Approximate values from a learned model for possibly hypothetical materials (not simulated directly):

Calculations on amorphous SiO2/HfO2 with an oxide layer of 75% Rb and 25% Ba with ML-DFT (r2SCAN) (remark: a learned potential made the glass; this method failed a lab check; the HfO2 is largely crystalline) yield a Vt shift of -2.050 V.
With ML-DFT (r2SCAN), we obtain for the amorphous SiO2/HfO2 interface modified by an oxide layer of 75 at.% Be and 25 at.% Gd on a cation basis (remark: a learned potential made the glass; this method failed a lab check; the HfO2 is largely crystalline) a Vt shift of -0.089 V.